Values estimated by a neural network (not calculations):

Formula  Symmetry  Case  Functional  Remark  Result
Re(0001)/Ca-terminated CaTiO3(010)  -  -  ML-r2SCAN+rVV10  this method failed a lab check  work of separation 1.19 J/m²
In0.3125Ga0.6875As0.0625Sb0.9375–AlSb0.0625As0.9375 heterointerface, pseudomorphic on GaSb(001)  -  -  ML-HSE06 + SOC  this method failed a lab check  hole barrier from the first layer into the second 0.81 eV
Pd2TlP2  I4/mmm  -  ML-r2SCAN  -  energy of formation -0.26 eV per atom
ZnS(001) contacted by Zr3Cu4Si2  -  -  ML-r2SCAN  -  interface energy -0.09 J/m²
As40Ga22Te38 glass  -  -  ML-r2SCAN+D3  a learned potential made the glass  estimated gap without tail states 1.20 eV
Zn4AsP3O14  P1  Br on O's site, in the growth that favours it most  ML-r2SCAN with HSE06 band edges  further charges may be stable  formation energy with Fermi level in mid gap 2.10 eV
SrZnMg2F8  Cmmm  -  ML-r2SCAN+U  -  hole mass 6.4 m_e
60.2Al2O3–30.5TiO2–9.3La2O3 glass (mol%)  -  -  ML-r2SCAN+rVV10  a learned potential made the glass  formation energy -3.32 eV/atom
InAs–MgS0.375Se0.3125Te0.3125 heterointerface, pseudomorphic on InP(001)  -  -  ML-HSE06 + SOC  this method failed a lab check  hole barrier from the first layer into the second 1.16 eV
BiOBr(001) grown on RbTmS2(0001)  -  -  ML-r2SCAN+rVV10 with HSE06 band edges  4f levels left out  valence offset (film less substrate) -3.10 eV
GaN–In0.125Al0.75Ga0.125N heterointerface, pseudomorphic on AlN(0001)  -  -  ML-HSE06 + SOC  this method failed a lab check  hole barrier from the first layer into the second 0.41 eV
ScSnSbO6  P42nm  Sn vacancy diffusion, ion charge: 2, path: the easiest  ML-r2SCAN on a learned potential's paths  -  migration barrier 2.64 eV
BaAl2O6  P-31m  neutral O vacancy, O-rich  ML-r2SCAN  -  defect formation energy 0.51 eV
Bi2CoO3(SO4)  Pbcm  -  ML-r2SCAN+U  -  estimated band gap 3.12 eV
In(101)/YAlO3(010)  -  -  ML-r2SCAN+rVV10 with HSE06 band edges  -  electron barrier 3.52 eV
CaAu2Ga  Pnma  V_Ga×, Ga-rich limit  ML-r2SCAN  -  defect formation energy 1.25 eV
Ga4B2P4O19  C2/m  -  ML-r2SCAN+rVV10  -  bulk modulus 133 GPa
VN(100) on a ThCl4(001) substrate  -  -  ML-r2SCAN+rVV10  this method failed a lab check  work of separation 0.54 J/m²
cubic CuI(110) grown on Ca2ZnN2(001)  -  -  ML-r2SCAN+rVV10 with HSE06 band edges  -  valence offset (film less substrate) -1.01 eV
Mg24Ir16Zn9  R3m  V_Ir×, Ir-rich limit  ML-r2SCAN  -  defect formation energy 0.01 eV
Hg3IrO6  R-3c  -  ML-r2SCAN  -  bulk modulus 63 GPa
AgMg(110)/WSi2(101)  -  -  ML-r2SCAN+rVV10  this method failed a lab check  work of separation 2.32 J/m²
LaTc2BRhN2  P3m1  -  ML-r2SCAN  -  energy of formation -0.75 eV per atom
KVH6O6  R-3  -  ML-r2SCAN+rVV10  -  estimated band gap 3.30 eV
Sr2Ca8Se5S5  I4/mmm  -  ML-r2SCAN+rVV10  -  shear modulus 38.8 GPa
LaYO3–LaSc0.5Al0.5O3 heterointerface, pseudomorphic on GdScO3(001)  -  -  an ML model of a dielectric-dependent hybrid + SOC  this method failed a lab check  electron barrier from the first layer into the second -0.61 eV
β-Ga0.75Al1.25O3–β-Al1.25In0.5Ga0.25O3 heterointerface, pseudomorphic on β-Ga2O3(−201)  -  -  an ML model of a dielectric-dependent hybrid + SOC  this method failed a lab check  hole barrier from the first layer into the second -0.38 eV
ZnGaPS  R3m  -  ML-HSEsol  -  electronic permittivity 6.88
Sr5Ga2N4(100)  Cmce  -  ML-r2SCAN  -  work function 2.46 eV
C15H9F5N2O  P-1  (001) surface  ML-r2SCAN+rVV10  -  surface energy 0.12 J/m²
Na2B3C3(11-21)  P63/mcm  -  ML-r2SCAN  -  work function 3.11 eV
Pb2VOF6  C2/c  -  ML-r2SCAN+U  -  estimated band gap 2.28 eV